Q: What does ML-r²SCAN+rVV10 give for the interface between osmium(0001) and magnesium tungstate (010) (remark: this method failed a lab check)?
A: The W_sep is 0.95 J/m^2.

Task: estimate the ML-r²SCAN+rVV10 result for the interface between ruthenium(0001) and zinc metatitanate (0001) (remark: this method failed a lab check).
Answer: W_sep 1.36 J/m^2

Q: What does ML-r²SCAN+rVV10 give for Zn(0001) on IrSi(011) (MnP structure) (remark: this method failed a lab check)?
A: The W_sep is 1.90 J/m^2.

Q: What does ML-r²SCAN+rVV10 give for the interface between aluminum(001) and niobium disilicide (11−21) (remark: this method failed a lab check)?
A: The W_sep is 2.56 J/m^2.

Q: What does ML-r²SCAN+rVV10 give for the interface between ruthenium(0001) and tungsten disilicide (110) (remark: this method failed a lab check)?
A: The W_sep is 5.19 J/m^2.

Q: What does ML-r²SCAN+rVV10 give for the interface between Pt3Sn(111) and tantalum hemicarbide (01−12) (remark: this method failed a lab check)?
A: The W_sep is 4.07 J/m^2.

Task: estimate the ML-r²SCAN+rVV10 result for the interface between AgMg(110) and calcium carbonate (10−14) (remark: this method failed a lab check).
Answer: W_sep 0.61 J/m^2

Q: What does ML-r²SCAN+rVV10 give for the interface between CuPd(110) and W-terminated ditungsten boride (001) (remark: this method failed a lab check)?
A: The W_sep is 4.79 J/m^2.

Task: estimate the ML-r²SCAN+rVV10 result for the interface between gallium(010) and pentatungsten trisilicide (101) (remark: this method failed a lab check).
Answer: W_sep 2.87 J/m^2

Q: What does ML-r²SCAN+rVV10 give for the interface between iron(110) and B-terminated aluminum diboride (0001) (remark: this method failed a lab check)?
A: The W_sep is 4.63 J/m^2.

Task: estimate the ML-r²SCAN+rVV10 result for Pd(001) on TiSi2(001) (C54 structure) (remark: this method failed a lab check).
Answer: W_sep 4.78 J/m^2

Task: estimate the ML-r²SCAN+rVV10 result for Fe(110) on CeO2(110) (fluorite structure) (remark: this method failed a lab check).
Answer: W_sep 2.17 J/m^2

Task: estimate the ML-r²SCAN+rVV10 result for the interface between gold(111) and tantalum(V) nitride (011) (remark: this method failed a lab check).
Answer: W_sep 0.99 J/m^2

Q: What does ML-r²SCAN+rVV10 give for the interface between lithium(110) and yttrium fluoride (010) (remark: this method failed a lab check)?
A: The W_sep is 0.47 J/m^2.

Q: What does ML-r²SCAN+rVV10 give for the interface between Cu3Au(111) and lanthanum oxyorthosilicate (100) (remark: this method failed a lab check)?
A: The W_sep is 0.91 J/m^2.

Q: What does ML-r²SCAN+rVV10 give for the interface between magnesium(0001) and Zr-terminated zirconium diboride (0001) (remark: this method failed a lab check)?
A: The W_sep is 2.53 J/m^2.

Q: What does ML-r²SCAN+rVV10 give for the interface between zinc(0001) and B-terminated zirconium diboride (0001) (remark: this method failed a lab check)?
A: The W_sep is 2.62 J/m^2.

Task: estimate the ML-r²SCAN+rVV10 result for the interface between cadmium(0001) and diniobium carbide (01−11) (remark: this method failed a lab check).
Answer: W_sep 2.10 J/m^2

Task: estimate the ML-r²SCAN+rVV10 result for the interface between titanium aluminide (101) and Zr-terminated zirconium tin carbide (0001) (remark: this method failed a lab check).
Answer: W_sep 3.72 J/m^2

Task: estimate the ML-r²SCAN+rVV10 result for the interface between rhenium(0001) and lithium gallate (010) (remark: this method failed a lab check).
Answer: W_sep 1.71 J/m^2

Q: What does ML-r²SCAN+rVV10 give for the interface between palladium(001) and B-terminated scandium diboride (11−21) (remark: this method failed a lab check)?
A: The W_sep is 4.54 J/m^2.

Task: estimate the ML-r²SCAN+rVV10 result for the interface between sodium(110) and aluminum fluoride (11−20) (remark: this method failed a lab check).
Answer: W_sep 0.48 J/m^2

Task: estimate the ML-r²SCAN+rVV10 result for the interface between ruthenium(0001) and gallium nitride (10−10) (remark: this method failed a lab check).
Answer: W_sep 2.53 J/m^2

Q: What does ML-r²SCAN+rVV10 give for the interface between lead(111) and lithium oxide (111) (remark: this method failed a lab check)?
A: The W_sep is 0.36 J/m^2.